Approximate values from a learned model for real and hypothetical materials

formula, symmetry, functional, result
KYIO₆, P312, ML-HSE06, high-frequency dielectric constant ε∞ 2.98
amorphous La63Si20Ti10Al7 oxide, -, an ML model of a learned potential, mass density 5.22 g/cm³